Learned estimates of DFT results for known or invented materials (not calculations).

[ML-r²SCAN] LuRuSn2 (Pnma): predicted band gap = 0.00 eV
[ML-r2SCAN+rVV10] C16H12CuN8 (C2/c): predicted band gap = 1.63 eV